Properties predicted by machine learning for materials that may not exist

Crystal, Symmetry, Functional, Bulk elastic modulus [GPa]
tetragonal Pd8NiZn, P4/m, ML-r²SCAN, 181